# A fitted model's guesses for known or invented materials (not first-principles results)

amorphous Ge61As14Se16Te9 / ML-r2SCAN with HSE06's shift (remark: a learned potential made the glass; this method failed a lab check) / predicted Tauc gap 0.43 eV
melt-quenched amorphous 66TiO₂-34SrO (mol%) / ML-r2SCAN with HSE06's shift (remark: a learned potential made the glass; this method failed a lab check) / predicted Tauc gap 4.39 eV
melt-quenched amorphous P₂₁Si₁₂Se₆₇ / ML-r2SCAN with HSE06's shift (remark: a learned potential made the glass; this method failed a lab check) / predicted Tauc gap 1.86 eV
melt-quenched amorphous 85ZrO₂-11TiO₂-4HfO₂ (mol%) / ML-r2SCAN with HSE06's shift (remark: a learned potential made the glass; this method failed a lab check) / predicted Tauc gap 4.54 eV
amorphous Ge47Mo46Ca7 oxide / ML-r2SCAN with HSE06's shift (remark: a learned potential made the glass; this method failed a lab check) / predicted Tauc gap 4.26 eV
amorphous B64Hf36 oxide / ML-r2SCAN with HSE06's shift (remark: a learned potential made the glass; this method failed a lab check) / predicted Tauc gap 6.18 eV
amorphous Nb59Bi41 oxide / ML-r2SCAN with HSE06's shift (remark: a learned potential made the glass; this method failed a lab check) / predicted Tauc gap 3.82 eV
melt-quenched amorphous 54.9SrO-22La₂O₃-23.2HfO₂ (mol%) / ML-r2SCAN with HSE06's shift (remark: a learned potential made the glass; this method failed a lab check) / predicted Tauc gap 4.79 eV
amorphous Hf55Sr45 oxynitride with 50% N / ML-r2SCAN with HSE06's shift (remark: a learned potential made the glass; this method failed a lab check) / predicted Tauc gap 3.12 eV
amorphous Ba45Mg44Hf11 oxide / ML-r2SCAN with HSE06's shift (remark: a learned potential made the glass; this method failed a lab check) / predicted Tauc gap 4.40 eV
melt-quenched amorphous P₁₁S₄₁Se₄₈ / ML-r2SCAN with HSE06's shift (remark: a learned potential made the glass; this method failed a lab check) / predicted Tauc gap 1.85 eV
amorphous Si80Ca11Y9 oxide / ML-r2SCAN with HSE06's shift (remark: a learned potential made the glass; this method failed a lab check) / predicted Tauc gap 6.76 eV